| Compound | Functional | Remark | Work of separation [J/m²] |
|---|---|---|---|
| Sb(0001) on InTaO4(010) (wolframite structure) | ML-r²SCAN+rVV10 | this method failed a lab check | 0.5 |
| Os(0001)–Ta-terminated Ta2B(001) interface | ML-r²SCAN+rVV10 | this method failed a lab check | 6.1 |
| TiN(001)–B-terminated ScB2(0001) interface | ML-r²SCAN+rVV10 | this method failed a lab check | 3.3 |
| Rh(001)–Ta-terminated Ta2B(001) interface | ML-r²SCAN+rVV10 | this method failed a lab check | 6.3 |
| CuZn(110) on KMgF3(110) (cubic perovskite structure) | ML-r²SCAN+rVV10 | this method failed a lab check | 0.5 |
| V(110)–B-terminated HfB2(0001) interface | ML-r²SCAN+rVV10 | this method failed a lab check | 6.6 |
| Sc(0001)–MgB-terminated MgB2(10−14) interface | ML-r²SCAN+rVV10 | this method failed a lab check | 3.0 |
| Al3Sc(111) on SiO2(111) (α-cristobalite structure) | ML-r²SCAN+rVV10 | this method failed a lab check | 0.8 |